* intermetallic InRu3Ir2 (P4/mmm, #123): ML-r2SCAN meta-GGA B/G 1.8